Output of a DFT surrogate for known or invented materials (not first-principles results)

Calculations on monoclinic W7Te2S12 (Cm) with ML-hybrid DFT (HSE06) yield a predicted energy gap of 1.3 eV.
Calculations on monoclinic Ba3La2UN6 (C2/m) with ML-hybrid DFT (HSE06) yield a predicted energy gap of 1.3 eV.
Calculations on triclinic ZnCuAsH7F2 (P-1) with ML-hybrid DFT (HSE06) yield a predicted energy gap of 3.5 eV.
Calculations on Cs2CuCl2F2 (Pmm2) with ML-hybrid DFT (HSE06) yield a predicted energy gap of 3.6 eV.
With ML-hybrid DFT (HSE06), we obtain for monoclinic In7GaSe20 (Cm) a predicted energy gap of 1.7 eV.
With ML-hybrid DFT (HSE06), we obtain for BaSr3Al6MoO16 (I-4) a predicted energy gap of 5.2 eV.
Calculations on monoclinic RbAgUSeS2 (P2_1/m) with ML-hybrid DFT (HSE06) yield a predicted energy gap of 2.0 eV.
With ML-DD-r²SCANH, we obtain for monoclinic Y7GaGe6O24 (C2/m) a predicted energy gap of 6.5 eV.
With ML-evGW0, we obtain for Ho2S3 (P21/m) (remark: 4f levels left out) a predicted energy gap of 2.9 eV.
Calculations on tetragonal Ti3Sn3Pd2O16 (P-4m2) with ML-DD-r²SCANH with spin-orbit coupling yield a predicted energy gap of 2.5 eV.
With ML-hybrid DFT (HSE06), we obtain for orthorhombic Cs2RbPaSe4 (Pbcm) a predicted energy gap of 2.2 eV.
Calculations on orthorhombic MnO(SeO4) (Pbca) with ML-hybrid DFT (HSE06) yield a predicted energy gap of 2.1 eV.
Calculations on Nd2Ti2O7 pyrochlore with ML-hybrid DFT (HSE06) (remark: 4f levels left out) yield a predicted energy gap of 4.5 eV.
Calculations on monoclinic AgTa(VO4)2 (C2/m) with ML-hybrid DFT (HSE06) yield a predicted energy gap of 3.3 eV.
With ML-hybrid DFT (HSE06), we obtain for triclinic Y17Zr6SnO36 (P1) a predicted energy gap of 1.4 eV.
Calculations on triclinic Cs2Ac2Lu2UCdSe10 (P-1) with ML-hybrid DFT (HSE06) yield a predicted energy gap of 2.3 eV.
With ML-hybrid DFT (HSE06), we obtain for hexagonal RbNaMoO4 (P6_3) a predicted energy gap of 6.1 eV.
With ML-hybrid DFT (HSE06), we obtain for monoclinic CsUO3Br (P2_1/m) a predicted energy gap of 3.5 eV.
Calculations on Bi4PoTe4Se (C2/m) with ML-hybrid DFT (HSE06) yield a predicted energy gap of 0.4 eV.
With ML-hybrid DFT (HSE06), we obtain for monoclinic AgSnSbSe3 (P2_1/m) a predicted energy gap of 0.9 eV.
Calculations on rhombohedral Bi7InSn6O24 (R3) with ML-HSE06 with spin-orbit coupling yield a predicted energy gap of 3.9 eV.
With ML-hybrid DFT (HSE06), we obtain for tetragonal BaCaS2 (P4/mmm) a predicted energy gap of 3.0 eV.
Calculations on KC6O3NH2Cl2 (P-1) with ML-hybrid DFT (HSE06) yield a predicted energy gap of 2.3 eV.
Calculations on trigonal TmAgSe2 (P3m1) with ML-DD-r²SCANH (remark: 4f levels left out) yield a predicted energy gap of 2.6 eV.
Calculations on monoclinic CaP2S6 (C2/c) with ML-hybrid DFT (HSE06) yield a predicted energy gap of 3.1 eV.
Calculations on triclinic GaPSe2S2 (P1) with ML-HSE06+D3 yield a predicted energy gap of 2.7 eV.
Calculations on rhombohedral MnTeF2 (R-3m) with ML-hybrid DFT (HSE06) yield a predicted energy gap of 0.0 eV.
Calculations on tetragonal Nb2WO6 (P4_2/mnm) with ML-hybrid DFT (HSE06) yield a predicted energy gap of 0.4 eV.
Calculations on Ba2SrSb6O18 (C2/c) with ML-DD-r²SCANH with spin-orbit coupling yield a predicted energy gap of 5.4 eV.
With ML-hybrid DFT (HSE06), we obtain for monoclinic Na2SrSnS4 (C2) a predicted energy gap of 3.4 eV.
Calculations on triclinic TlSmCl4 (P1) with ML-GW (G0W0@HSE06) (remark: 4f levels left out) yield a predicted energy gap of 6.3 eV.
Calculations on YGaBi3Te6 (Cmc21) with ML-hybrid DFT (HSE06) yield a predicted energy gap of 0.0 eV.